Estimates, from a fitted model

For each compound: ML-estimated band-gap energy [electronvolts]; ML-estimated total thermal conductivity [W/(m K)]; ML-estimated Debye temperature [K]; ML-estimated formation enthalpy [eV/atom]; ML-estimated microhardness [GPa]
Rb0.6Cs0.4PbI3: 1.96, 0.247, 100, -1.04, 0.435
Ca3Fe2O5Br2: 2.03, 4.85, 350, -2.46, 3.33
BiSeCl: 1.52, 0.98, 150, -0.67, 0.79
KAlS2: 4.48, 2.34, 260, -1.56, 1.28
Cs3KMo2RuO10: 1.92, 1.08, 230, -2.03, 3.18
Zr2S0.25N2O0.75: 3.12, 7.5, 530, -2.32, 13.5
NdHSe: 1.93, 3.23, 320, -1.61, 4.19
CaInCuF7: 4.44, 1.88, 360, -2.89, 3.18